A fitted model's guesses for materials that may not exist (not simulated directly)

melt-quenched amorphous Si<sub>0.81</sub>Ti<sub>0.19</sub>O<sub>1.11</sub>N<sub>0.6</sub> | an ML model of a learned potential | ρ: 2.77 g cm⁻³
amorphous Mg54As24Sr22 oxynitride with 20% N | an ML model of a learned potential | ρ: 3.70 g cm⁻³
melt-quenched amorphous S<sub>56</sub>Se<sub>33</sub>As<sub>11</sub> | an ML model of a learned potential | ρ: 2.95 g cm⁻³
melt-quenched amorphous Si<sub>0.89</sub>Sr<sub>0.11</sub>O<sub>1.75</sub>N<sub>0.09</sub> | an ML model of a learned potential | ρ: 2.52 g cm⁻³
melt-quenched amorphous La<sub>2</sub>O<sub>3</sub>-Al<sub>2</sub>O<sub>3</sub>-MgO (33.9 mol% La<sub>2</sub>O<sub>3</sub> and 27.4 mol% Al<sub>2</sub>O<sub>3</sub>, balance MgO) | an ML model of a learned potential | ρ: 4.64 g cm⁻³
melt-quenched amorphous SiO<sub>2</sub>-La<sub>2</sub>O<sub>3</sub> (25.8 mol% La<sub>2</sub>O<sub>3</sub>, balance SiO<sub>2</sub>) | an ML model of a learned potential | ρ: 4.11 g cm⁻³
melt-quenched amorphous S<sub>63</sub>Si<sub>26</sub>Se<sub>11</sub> | an ML model of a learned potential | ρ: 1.90 g cm⁻³
melt-quenched amorphous Te<sub>47</sub>Ge<sub>38</sub>Ga<sub>8</sub>Si<sub>7</sub> | an ML model of a learned potential | ρ: 5.08 g cm⁻³